Within ML-DFT (r2SCAN), the H impurity in Ir at T = 900 K is found to have a grain boundary segregation free energy of -0.53 eV.
Pt in Ti at 400 K was studied in ML-DFT (r2SCAN), where its grain boundary segregation free energy equals -0.44 eV.
Within ML-DFT (r2SCAN), the B impurity in W at T = 850 K is found to have a grain boundary segregation free energy of -3.39 eV.
Ru dissolved in Co (hcp) at 500 K was studied in ML-DFT (r2SCAN), where its grain boundary segregation free energy equals -0.20 eV.
Within ML-DFT (r2SCAN), the Na impurity in Mo at T = 400 K is found to have a grain boundary segregation free energy of -1.24 eV.
the Zr impurity in Ta at T = 550 K was studied in ML-DFT (r2SCAN), where its grain boundary segregation free energy equals -0.54 eV.
the B impurity in Al at T = 750 K was studied in ML-DFT (r2SCAN), where its grain boundary segregation free energy equals -0.77 eV.
Within ML-DFT (r2SCAN), the Te impurity in Cu at T = 400 K is found to have a grain boundary segregation free energy of -0.97 eV.